crystal, symmetry, case, theory, remark, result
EuPbI₄, P2/m, -, ML-r2SCAN+rVV10 shifted to the HSE06 gap, -, optical constant n at 589 nm 2.2
Cs₄Sc₃YO₈, R3̄m, -, ML-r2SCAN+rVV10 shifted to the HSE06 gap, -, refractive index for 589 nm light polarised normal to the c axis 2.0
Y2W2O7, I41/a, -, ML-r2SCAN+U, -, elastic constant C44 89 GPa
Y₂Lu₄Ti₃O₁₅, Pnma, -, ML-r2SCAN, -, hydrostatic bulk modulus 170 GPa
RbCr₃S₃, P6₃/m, -, ML-r2SCAN, -, DOS effective mass m_d* of the conduction band 4 mₑ
Dy₇RhBr₁₂, R3̄, -, ML-r2SCAN+rVV10, -, electron effective mass along c 3 mₑ
AgCoAl2, R-3m, -, ML-r2SCAN, -, reflectivity (450 nm) 46 %
NaClF4, I4/mcm, -, ML-r2SCAN, -, electron effective mass along c 1.3 mₑ
KPa3Ta6B9ClO39, P-1, -, ML-r2SCAN, -, "κ_L,min 1.1 W m⁻¹ K⁻¹"
CdAsP, I212121, -, ML-r2SCAN, -, splitting of the top two valence bands 0.54 eV
Zr₃NbC₂, P3̄m1, -, ML-LDA, -, density of states at the Fermi energy 0.7 per eV per atom
TlZnReCl6, P4/m, -, ML-r2SCAN+rVV10, -, elastic constant C33 32 GPa
tetragonal BeF₂(110) with a hexagonal TaB₂(0001) overlayer, -, -, ML-r2SCAN+rVV10 with HSE06 band edges, this method failed a lab check, p-SBH 7.5 eV
P₂O₅, Cm, -, ML-r2SCAN, -, wavenumber of the highest-lying longitudinal polar phonon 1425 cm⁻¹
Zr₂AgCo₂, P4/mbm, -, ML-r2SCAN, -, interband ε_2 at 1 eV 37
YZn₂SbO₆, R3, 300 K, ML-r2SCAN+U, -, cutoff frequency for 50% of the phonon heat transport 57 cm⁻¹